Predictions of a model fitted to DFT for possibly hypothetical materials (not calculations):

With ML-r2SCAN+U, we obtain for CuMg3O6 (Cmmm) an optical reflectivity R at 650 nm of 30.1 %.
With ML-DFT-r2SCAN, we obtain for Cd4GeSr (#65) an optical reflectivity R at 650 nm of 60.2 %.
Calculations on AgAl6Ca (#123) with ML-DFT-r2SCAN yield an optical reflectivity R at 650 nm of 56.9 %.
With ML-DFT-r2SCAN, we obtain for B12GdLaSc4 (#1) an optical reflectivity R at 650 nm of 43.2 %.
Calculations on Co4LaZr (#216) with ML-DFT-r2SCAN yield an optical reflectivity R at 650 nm of 60.1 %.
Calculations on Ba2MgIn3Ni9Ge5 (P4/mmm) with ML-DFT-r2SCAN yield an optical reflectivity R at 650 nm of 55.7 %.
Calculations on Au2Sc3W3 (#63) with ML-DFT-r2SCAN yield an optical reflectivity R at 650 nm of 55.4 %.
Calculations on InCuAgBi2Au (P2/m) with ML-r2SCAN+rVV10 yield an optical reflectivity R at 650 nm of 73.6 %.
Calculations on Al4IrMg4Sc5Si (#115) with ML-DFT-r2SCAN yield an optical reflectivity R at 650 nm of 56.9 %.
With ML-DFT-r2SCAN, we obtain for Cd4OPd2 (#11) an optical reflectivity R at 650 nm of 54.0 %.
With ML-DFT-r2SCAN, we obtain for CrIn8Ni7Sc8 (#42) an optical reflectivity R at 650 nm of 54.3 %.
With ML-DFT-r2SCAN, we obtain for Ag2As2Pd3 (#12) an optical reflectivity R at 650 nm of 58.0 %.
Calculations on SSb4Sc5 (#71) with ML-r2SCAN+rVV10 yield an optical reflectivity R at 650 nm of 41.3 %.
With ML-DFT-r2SCAN, we obtain for Sc4Ru3Ag (P4/nmm) an optical reflectivity R at 650 nm of 51.0 %.
Calculations on GePdSc2 (#51) with ML-DFT-r2SCAN yield an optical reflectivity R at 650 nm of 50.8 %.
With ML-DFT-r2SCAN, we obtain for GeIn5Rh2 (#115) an optical reflectivity R at 650 nm of 58.3 %.
With ML-DFT-r2SCAN, we obtain for NiPt5Y6 (#71) an optical reflectivity R at 650 nm of 53.9 %.
Calculations on Ba2InGa4Al3 (P-4m2) with ML-DFT-r2SCAN yield an optical reflectivity R at 650 nm of 57.2 %.
Calculations on CuRh2 (#11) with ML-DFT-r2SCAN yield an optical reflectivity R at 650 nm of 76.0 %.
With ML-DFT-r2SCAN, we obtain for AgBiPt4 (#216) an optical reflectivity R at 650 nm of 61.2 %.
Calculations on VNi6Al3 (P21/m) with ML-DFT-r2SCAN yield an optical reflectivity R at 650 nm of 58.6 %.
With ML-DFT-r2SCAN, we obtain for NiRuZr6 (#200) an optical reflectivity R at 650 nm of 63.7 %.
With ML-DFT-r2SCAN, we obtain for Ag2BaIn2 (#139) an optical reflectivity R at 650 nm of 70.4 %.
Calculations on Se6Ta2Zr (#12) with ML-r2SCAN+rVV10 yield an optical reflectivity R at 650 nm of 45.4 %.
With ML-DFT-r2SCAN, we obtain for ThCu2Si2 (I4/mmm) an optical reflectivity R at 650 nm of 51.2 %.
Calculations on Pr2Ni12Sb7 (P-6) with ML-DFT-r2SCAN yield an optical reflectivity R at 650 nm of 50.0 %.
With ML-DFT-r2SCAN, we obtain for LaNiCuMg5 (Imm2) an optical reflectivity R at 650 nm of 66.5 %.
Calculations on Mo5Sb3Sr (#6) with ML-DFT-r2SCAN yield an optical reflectivity R at 650 nm of 51.3 %.
With ML-r2SCAN+rVV10, we obtain for Bi4Ca3Zn2 (#12) an optical reflectivity R at 650 nm of 44.5 %.
Calculations on Ca2P7Rh12 (#174) with ML-DFT-r2SCAN yield an optical reflectivity R at 650 nm of 52.5 %.
Calculations on Sr3Pt7As2 (Cmmm) with ML-DFT-r2SCAN yield an optical reflectivity R at 650 nm of 54.7 %.
With ML-DFT-r2SCAN, we obtain for Sc3RhNi2 (Pmc21) an optical reflectivity R at 650 nm of 52.5 %.